Estimates for ideal, clean interfaces

Formula; Method; Remark; Work of separation [J/m²]
monoclinic Pd5B2 (100)/tetragonal W2B (101) stack; ML-predicted r2SCAN+rVV10; -; 4.1
Re (0001)–rock salt-type TaN (110) interface; ML-predicted r2SCAN+rVV10; this method has passed no lab check, and failed one on pairs that react; 4.8
Pm-3m NbO(100) on Pnnm CaCl2(010); ML-predicted r2SCAN+rVV10; this method failed a lab check: work of separation; 0.7
NaCl-type NdSb (100)/L12 Ni3Si (100) stack; ML-predicted r2SCAN+rVV10; -; 2.7
face-centered cubic Au (100)/rhombohedral Bi (01-12) stack; ML-predicted r2SCAN+rVV10; -; 1.6
α-Al (110)/tetragonal AlInAs2 (100) [zincblende (110)] stack; ML-predicted r2SCAN+rVV10; this method failed a lab check: work of separation; 1.1
D019 Ti3Al (0001)/hexagonal YGa2 (10-11) stack; ML-predicted r2SCAN+rVV10; -; 2.9
face-centered cubic Rh (100)/hexagonal NiAs (10-10) stack; ML-predicted r2SCAN+rVV10; -; 3.5
β-Ta2N (10-10)/α-GaF3 (01-12) stack; ML-predicted r2SCAN+rVV10; this method failed a lab check: work of separation; 2.2
Fm-3m Ag(100) on Cmcm ZrGe2(010); ML-predicted r2SCAN+rVV10; -; 2.3
Fm-3m YSe(100) on P63/mmc PdTe(10-10); ML-predicted r2SCAN+rVV10; -; 1.3
orthorhombic YGe (111)/trigonal TiSe2 (0001) stack; ML-predicted r2SCAN+rVV10; -; 1
I41md TaP(103) on Pm-3m Ba3SnO(100); ML-predicted r2SCAN+rVV10; -; 1.8
tetragonal TaO2 (100)/orthorhombic Ca2SiO4 (100) stack; ML-predicted r2SCAN+rVV10; this method failed a lab check: work of separation; 1.6
α-Ga (111)/β-Co (100) stack; ML-predicted r2SCAN+rVV10; -; 3.5
CuAu-I-type MnPt (001)/hexagonal CdS (10-10) stack; ML-predicted r2SCAN+rVV10; this method failed a lab check: work of separation; 1.3
rhombohedral CdCN2 (01-12)/tetragonal WO3 (001) stack; ML-predicted r2SCAN+rVV10; -; 0.5
hexagonal close-packed Os (0001)/tetragonal TaAs (103) stack; ML-predicted r2SCAN+rVV10; -; 3.4
Be (0001)–CoO-ended PtCoO2 (01−11) interface; ML-predicted r2SCAN+rVV10; this method has passed no lab check, and failed one on pairs that react; 2.5
rhombohedral B13C2 (01-12)/palmierite-type Ba3V2O8 (0001) stack; ML-predicted r2SCAN+rVV10; this method failed a lab check: work of separation; 1.2
Fm-3m NbN(100) on Fm-3m VN(100); ML-predicted r2SCAN+rVV10; -; 2
P63/mmc Ti2AlC(0001) on Pm-3m YbIn(100); ML-predicted r2SCAN+rVV10; -; 3.3
tetragonal Mn3Ga (001)/orthorhombic perovskite SrRuO3 (010) stack; ML-predicted r2SCAN+rVV10; -; 4.9
trigonal Ni2In3 (10-10)/HfO2 (010) [Pbca] stack; ML-predicted r2SCAN+rVV10; this method failed a lab check: work of separation; 1.1